Surrogate-model predictions

monoclinic ZrO$_{2}$ in #14, Nb–Cd complex (Nb$_{Zr}$–Cd$_{Zr}$) | surrogate HSE06 (remark: shallow levels aren't counted) | transition level above valence band (0/-1) 0.99 eV
ordered Hf$_{0.5}$Zr$_{0.5}$O$_{2}$ in #7, Y–In complex (Y$_{Hf}$–In$_{Zr}$), ordered alloy structure | estimated HSE06 (remark: shallow levels aren't counted) | transition level below conduction band (0/-2) 4.49 eV
3C-SiC in F-43m, In on Si's site next to interstitial H | ML-HSE06 | binding energy (positive if they attract) (In_Si(-1) + H_i(+1) → In_Si–H_i(0)) 1.19 eV
corundum (Al$_{2}$O$_{3}$), Li–As complex (Li$_{i}$–As$_{O}$) | ML-estimated HSE06 (remark: shallow levels aren't counted) | transition level above valence band (+3/+2) 1.39 eV